According to ML-r2SCAN meta-GGA, the VAu2/ZnO(000-1) contact has an interfacial energy of 0.08 J m⁻².

According to ML-HSE06 with spin-orbit coupling, NiHfSe3 (space group Pmma) has a predicted energy gap of 0.42 eV.

At the ML-r2SCAN+rVV10 level, the (310) surface of CaHfN2 (space group Pna21) shows an IP of 3.13 eV.

At the ML-r2SCAN+rVV10 level, YLu2ScH10C9 (space group Pna21) shows a predicted energy gap of 1.52 eV.

According to ML-r2SCAN+rVV10, a-Ir15Si85 (2.424 g/cc) (remark: a learned potential made the glass) has a formation energy of 0.02 eV atom⁻¹.

According to ML-r2SCAN meta-GGA, NaLi7H6O6F2 (space group P2_1/m, monoclinic) (remark: without LO-TO splitting) has a top zone-centre optical mode of 3684 1/cm.

At the ML-r2SCAN meta-GGA level, Nb7Pt8InSi8 (space group F-43m, cubic) shows a shear modulus μ of 70 GPa.

At the ML-r2SCAN meta-GGA level, the (111) surface of Rb3ReO5 (space group P-1) (from the bulk band edges) shows an IP of 4.05 eV.

At the ML-r2SCAN meta-GGA level, a neutral Sr vacancy in Sr2Mg2SiGe (space group P-1) (Sr-rich) shows a ΔE_f of 2.43 eV.

According to an ML model of the study of adsorption in HSE06+D4 (starting from r2SCAN's structures), a Sr15Al6B4O30(010) slab (space group Pca2_1, orthorhombic) has a CO adsorption energy (HSE06+D4) of -0.89 eV.

At the ML-r2SCAN+U level, a MnFeO3(10-14) slab (space group R-3, rhombohedral) shows a surface formation energy of 1.14 J m⁻².

According to ML-r2SCAN meta-GGA, a-Ti0.48Ge0.21Ta0.22Nb0.09O2.155 (remark: a learned potential made the glass) has a total dielectric constant (electronic + ionic) of 18.8.

At the ML-r2SCAN meta-GGA level, LiSr3Tl (space group Cmcm) shows an unscreened plasma frequency of 2.19 eV.

At the ML-r2SCAN meta-GGA level, BaAu2GaGe (space group P4/nmm, tetragonal) shows a formation energy from the elements of -0.59 eV atom⁻¹.

At the ML-r2SCAN meta-GGA level, Sr2Au4SnGe3 (space group P-4m2, tetragonal) shows a shear modulus μ of 24.3 GPa.

According to ML-HSE06 hybrid DFT, La2InSbSe5 (space group Cmc2_1, orthorhombic) has a predicted energy gap of 0.65 eV.